Estimates from a network trained on simulations for real and hypothetical materials

ML-r2SCAN+U predicts that Fe17 O24 Sb1 [Imm2, No. 44] has an energy offset of the next same-spin conduction band of 0.05 eV.

ML-r2SCAN+U gives ZnNiGeO4 [Imma] an energy offset of the next same-spin conduction band of 1.75 eV.

ML-r2SCAN meta-GGA gives Cu1 K2 O2 [I4/mmm, No. 139] an energy offset of the next same-spin conduction band of 1.93 eV.

ML-r2SCAN+U+rVV10 predicts that Ag2 Cl4 Co1 [I-42m, No. 121] has an energy offset of the next same-spin conduction band of 0.39 eV.

ML-r2SCAN+U gives SrMnGe(PO4)3 [Cc] an energy offset of the next same-spin conduction band of 0.24 eV.

ML-r2SCAN+U gives Co1 F4 K2 [I4/mmm, No. 139] an energy offset of the next same-spin conduction band of 0.50 eV.

ML-r2SCAN+U gives Cd4 Ni1 O10 Pb3 Sr1 [P2/m, No. 10] an energy offset of the next same-spin conduction band of 0.53 eV.

ML-r2SCAN+rVV10 gives CaY2UAg3Sn2S10 [C2/m] an energy offset of the next same-spin conduction band of 0.01 eV.